Machine-learning estimates, not calculations

{"formula": "Bi2Te2Se(0001) (R-3m)/AgScO2(0001) (R-3m) junction", "xc": "ML-r²SCAN+rVV10", "work of separation (WoS) [J m-2]": 0.96}
{"formula": "Ni2In3(01-11) (P-3m1)/CuGaO2(01-12) (R-3m) junction", "xc": "ML-r²SCAN+rVV10", "remark": "this method failed a lab check: work of separation", "work of separation (WoS) [J m-2]": 0.9}
{"formula": "Gd2BiO2(001) (I4/mmm)/VN(100) (Fm-3m) junction", "xc": "ML-r²SCAN+rVV10", "work of separation (WoS) [J m-2]": 2.41}
{"formula": "R-3m Pt3Te4(0001) on R-3 MgPdF6(01-12)", "xc": "ML-r²SCAN+rVV10", "remark": "this method failed a lab check: work of separation", "work of separation (WoS) [J m-2]": 0.6}
{"formula": "Im-3m Fe(110) on P-3m1 BaMg2P2(10-11)", "xc": "ML-r²SCAN+rVV10", "remark": "this method failed a lab check: work of separation", "work of separation (WoS) [J m-2]": 1.57}
{"formula": "WN(10-10) (P-6m2)/CaSnO3(10-14) (R-3) junction", "xc": "ML-r²SCAN+rVV10", "remark": "this method failed a lab check: work of separation", "work of separation (WoS) [J m-2]": 1.18}
{"formula": "Y(0001) deposited on matlockite-type LaOBr(001)", "xc": "ML-r²SCAN+rVV10", "remark": "this method failed a lab check: a work of adhesion's change between two substrates", "interfacial cleavage energy [J m-2]": 0.66}
{"formula": "Pt2Te3(0001) (R-3m)/VNi3(001) (I4/mmm) junction", "xc": "ML-r²SCAN+rVV10", "work of separation (WoS) [J m-2]": 2.12}